Estimates, from a fitted model

For each compound: ML-estimated lattice parameter [Å]; ML-estimated atomic volume [Å³]; ML-estimated microhardness [HV]
P0.95Pt0.05 (P6_3/mmc), 6.083 19.29 566
CdGa2Li6O7 (P42), 7.33 10.25 480
KMnI3 (P6_3/mmc), 7.73 37.5 61
Ca2FeBrO3 (P4/nmm), 3.953 15.38 354